Task: estimate the ML-r²SCAN result for FeGa<sub>3</sub> (P4<sub>2</sub>/mnm).
Answer: optical permittivity ε<sub>opt</sub> 22.7